formula	space group	method	result
Ba3Ca2H3I7	C2/m	ML-r2SCAN	optical dielectric constant 3.83
LiMgZnPS	P3m1	ML-HSE06	optical dielectric constant 6.31
SnZnAsF	P4/nmm	ML-HSE06	optical dielectric constant 11.7
GaAgSn4S7 (gallium silver tin sulfide)	#115	ML-r2SCAN	optical dielectric constant 9.4
Li8TiO6 (lithium titanium oxide)	#185	ML-r2SCAN	optical dielectric constant 2.92
Mg13Se7S6	#173	ML-r2SCAN	ε∞ (r2SCAN) 4.21
CaB2O4	Pna21	ML-r2SCAN	ε∞ (r2SCAN) 2.88
Ho12ZrO20 (holmium zirconium oxide)	#197	ML-r²SCANh	optical dielectric constant 3.79